Estimated by a model fitted to DFT

| Formula | Method | Remark | Work of separation [J/m²] |
|---|---|---|---|
| orthorhombic TiGe2 (111)/hexagonal VB2 (10-12) interface | estimated r2SCAN+rVV10 | - | 3.2 |
| film of Ag (111) on AlN (11−20) | estimated r2SCAN+rVV10 | this method failed its lab check | 1.2 |
| R-3m CdCl2(0001) on Fm-3m Li3Sb(100) | estimated r2SCAN+rVV10 | - | 0.4 |
| rhombohedral Ni3S2 (01-12)/hexagonal Nb3S4 (11-20) interface | estimated r2SCAN+rVV10 | - | 1.3 |
| cubic LaCd (100)/hexagonal Nb2AlC (0001) interface | estimated r2SCAN+rVV10 | - | 2.9 |
| B2 ErMg (111)/orthorhombic Ir2Si (100) interface | estimated r2SCAN+rVV10 | - | 4.5 |
| CsCl-type TbZn (111)/tetragonal Ni3P (110) interface | estimated r2SCAN+rVV10 | - | 3 |
| cubic CsPbF3 (110)/cubic SiC2N4 (110) interface | estimated r2SCAN+rVV10 | - | 0.4 |
| Cmcm ScSi(111) on Fm-3m NaF(100) | estimated r2SCAN+rVV10 | this method failed a lab check: work of separation | 0.6 |
| antifluorite Ir2P (100)/mullite-type Bi2Al4O9 (001) interface | estimated r2SCAN+rVV10 | this method failed a lab check: work of separation | 1.1 |
| tetragonal NbP (101)/δ-NbN (100) interface | estimated r2SCAN+rVV10 | - | 2.3 |
| R-3m PtTe(0001) on Pnma NiGe(011) | estimated r2SCAN+rVV10 | - | 0.9 |
| TiSi2 (001) [Cmcm]/orthorhombic Ag2BaSnS4 (001) interface | estimated r2SCAN+rVV10 | this method failed a lab check: work of separation | 1.2 |
| orthorhombic Cu2GeTe3 (010)/tetragonal Bi2O2Se (101) interface | estimated r2SCAN+rVV10 | this method failed a lab check: work of separation | 0.3 |
| TaN (10-11) [P-62m]/rhombohedral InF3 (10-11) interface | estimated r2SCAN+rVV10 | this method failed a lab check: work of separation | 2.5 |
| orthorhombic ZrSi (001)/tetragonal TiAl (101) interface | estimated r2SCAN+rVV10 | - | 3.3 |
| CsCl-type NdZn (110)/tetragonal KAgO (110) interface | estimated r2SCAN+rVV10 | this method failed a lab check: work of separation | 1.5 |
| cubic ScSe (100)/tetragonal TaP (101) interface | estimated r2SCAN+rVV10 | - | 2.2 |
| Pm-3m TmTl(100) on Pm-3m ThRh3(110) | estimated r2SCAN+rVV10 | - | 4.2 |
| monoclinic VS4 (010)/orthorhombic Ag2SO4 (111) interface | estimated r2SCAN+rVV10 | - | 0.6 |
| pyrite-type CuS2 (100)/orthorhombic BaSiO3 (001) interface | estimated r2SCAN+rVV10 | this method failed a lab check: work of separation | 0.4 |
| bcc V (100)/hexagonal MoS2 (0001) interface | estimated r2SCAN+rVV10 | this method failed a lab check: work of separation | 2.3 |
| tetragonal Ta2B (001)/PbFCl-type NdSF (001) interface | estimated r2SCAN+rVV10 | this method failed a lab check: work of separation | 2.6 |
| trigonal HfTe2 (0001)/tetragonal Ba2HfS4 (110) interface | estimated r2SCAN+rVV10 | this method failed a lab check: work of separation | 0.2 |
| cubic FeRh (111)/cubic La (111) interface | estimated r2SCAN+rVV10 | - | 3.2 |
| film of Y (0001) on Mo-terminated MoB2 (0001) | estimated r2SCAN+rVV10 | this method has passed no lab check, and failed one on pairs that react | 3.3 |
| Fm-3m MgSe(100) on F-43m ZnTe(100) | estimated r2SCAN+rVV10 | - | 0.4 |
| bcc Ta (100)/rhombohedral Zr3O (0001) interface | estimated r2SCAN+rVV10 | - | 3.9 |
| film of Y (0001) on HfGeO4 (112) | estimated r2SCAN+rVV10 | this method failed a lab check: a work of adhesion's change between two substrates | 3.3 |
| cubic Yb (100)/hexagonal Co (10-10) interface | estimated r2SCAN+rVV10 | - | 2.8 |
| loellingite FeAs2 (001)/scheelite CaWO4 (101) interface | estimated r2SCAN+rVV10 | - | 0.7 |
| cubic CuI (110)/tetragonal AgInSe2 (110) interface | estimated r2SCAN+rVV10 | - | 0.7 |